{"formula": "Ca32Co3Ir8Rh21", "sg": "P31m", "xc": "ML-r²SCAN", "predicted band gap E_g [eV]": 0.00}
{"formula": "TlAg2ScSe4", "sg": "I-42m", "xc": "ML-HSE06+D3", "formation energy from the elements [eV per atom]": -0.63}
{"formula": "Y4IrCu3", "sg": "Pmm2", "xc": "ML-r²SCAN", "bulk modulus B_0 [GPa]": 79}
{"formula": "HfO2(100) (polar orthorhombic hafnia structure)/Al3Sc(111) interface", "xc": "ML-r²SCAN+rVV10", "remark": "this method failed a lab check", "ideal work of separation (W_sep) [J m⁻²]": 1.43}
{"formula": "non-crystalline Si16.7Ta14.2O69", "xc": "ML-r²SCAN with HSE06's shift", "remark": "a learned potential made the glass; this method failed a lab check", "predicted optical gap E_opt from Tauc extrapolation [eV]": 5.13}
{"formula": "BaGe4O9", "sg": "Pca21", "xc": "ML-r²SCAN", "optical dielectric constant": 3.25}
{"formula": "WO3(−101) (monoclinic tungsten trioxide type)/Mo(110) interface", "xc": "ML-r²SCAN+rVV10 with HSE06 band edges", "Schottky barrier height for electrons [eV]": -0.07}
{"formula": "ScSbO3", "sg": "R3m", "xc": "ML-r²SCAN, quasi-harmonic to first order", "mean linear thermal expansion coefficient at 300 K from r2SCAN [ppm/°C]": 3.5}
{"formula": "Cd2SnTe2PbO12", "sg": "P-1", "xc": "ML-r²SCAN", "predicted band gap E_g [eV]": 1.35}
{"formula": "LiBiAs2O7", "sg": "C2", "case": "neutral V_{O} defect, under oxygen-rich conditions", "xc": "ML-r²SCAN", "energy of formation [eV]": 1.94}
{"formula": "AgSbO3/KxAg1−xTaO3 (x = 0.5) interface grown on SrTiO3(001)", "xc": "an ML model of a dielectric-dependent hybrid with spin–orbit coupling", "remark": "this method failed a lab check", "valence band offset of AgSbO3 with respect to K0.5Ag0.5TaO3 [eV]": 0.37}
{"formula": "PdMn2O8", "sg": "P-3", "xc": "ML-r²SCAN+U+rVV10", "modulus of rigidity [GPa]": 21.2}
{"formula": "Ta7B8S8", "sg": "P3m1", "xc": "ML-r²SCAN", "predicted band gap E_g [eV]": 0.00}
{"formula": "Na8TbPaMo8O32", "sg": "I-4", "xc": "ML-r²SCAN and r²SCAN+rVV10", "optical dielectric constant": 3.35}
{"formula": "SrHfO3/Na0.5Ag0.5TaO3 on PbHf0.75Ti0.25O3(001)", "xc": "an ML model of a dielectric-dependent hybrid with spin–orbit coupling", "remark": "this method failed a lab check", "valence band offset of SrHfO3 with respect to Na0.5Ag0.5TaO3 [eV]": -0.84}
{"formula": "non-crystalline Zr15.8Al11La9.9O63.2", "xc": "ML-r²SCAN", "remark": "a learned potential made the glass", "static dielectric constant": 19.9}
{"formula": "Tl2YBiSe4", "sg": "P-1", "xc": "ML-r²SCAN+rVV10", "predicted band gap E_g [eV]": 0.92}
{"formula": "non-crystalline Hf17.6Si15.8Al2.5O50.6N13.4", "xc": "ML-r²SCAN+rVV10", "remark": "a learned potential made the glass", "energy of formation [eV per atom]": -2.89}
{"formula": "Na3Pr3HfPoAs2F8", "sg": "P-3m1", "xc": "ML-r²SCAN", "formation energy from the elements [eV per atom]": -3.08}
{"formula": "HfO2", "sg": "P21/c", "case": "Er on Hf's site", "xc": "ML-r²SCAN with HSE06 band edges", "remark": "further charges may be stable; 4f levels left out", "(0/-1) thermodynamic transition level above the valence band edge [eV]": 0.67}
{"formula": "NbSe2(0001) (P6_3/mmc)/LiC(101) (Immm) interface", "xc": "ML-r²SCAN+rVV10", "remark": "this method failed a lab check", "separation work [J m⁻²]": 0.35}
{"formula": "BaTe2(112) (I4/mcm) with a LaOF(001) (P4/nmm) overlayer", "xc": "ML-r²SCAN+rVV10 with HSE06 band edges", "valence band offset of LaOF with respect to BaTe2 [eV]": -2.96}
{"formula": "Sr6Cu3As3P", "sg": "I4/mmm", "xc": "ML-r²SCAN+rVV10", "modulus of rigidity [GPa]": 31.2}
{"formula": "InPS4", "sg": "P2_1/c", "case": "at a temperature of 300 K", "xc": "ML-r²SCAN+rVV10", "lattice thermal conductivity κ_l in the absence of isotopic disorder [W/m·K]": 1.56}
{"formula": "PbZrO3/CaZrxTi1−xO3 (x = 0.75) interface grown on BaZr0.5Sn0.5O3(001)", "xc": "an ML model of a dielectric-dependent hybrid with spin–orbit coupling", "remark": "this method failed a lab check", "conduction band offset of CaZr0.75Ti0.25O3 with respect to PbZrO3 [eV]": 0.13}
{"formula": "SrMgPd2Ga2", "sg": "P-3m1", "xc": "ML-r²SCAN", "predicted band gap E_g [eV]": 0.00}
{"formula": "BiI3", "sg": "R-3", "case": "Cl on I's site", "xc": "ML-r²SCAN+rVV10 with HSE06 band edges", "remark": "further charges may be stable", "(+1/0) thermodynamic transition level above the valence band edge [eV]": 0.42}
{"formula": "Cr2Ge3O12", "sg": "C2/c", "xc": "ML-r²SCAN+rVV10", "hole effective mass [m_e]": 5.1}
{"formula": "interface between YGa and GaAs(100)", "xc": "ML-r²SCAN with HSE06 band edges", "remark": "this method failed a lab check", "Schottky barrier height for electrons [eV]": 0.36}
{"formula": "LiInGeSe4", "sg": "I-4", "case": "(101) surface", "xc": "ML-r²SCAN", "surface energy σ [J m⁻²]": 0.42}
{"formula": "InN(11-20) (P6_3mc) with a CaF2(110) (Fm-3m) overlayer, coincidence cell 4", "xc": "ML-r²SCAN+rVV10 with HSE06 band edges", "valence band offset of CaF2 with respect to InN [eV]": -4.22}
{"formula": "Sr3P2Se8", "sg": "P2_1/c", "case": "C_{Se} defect", "xc": "ML-HSE06", "remark": "further charges may be stable", "(0/-1) thermodynamic transition level above the valence band edge [eV]": 1.36}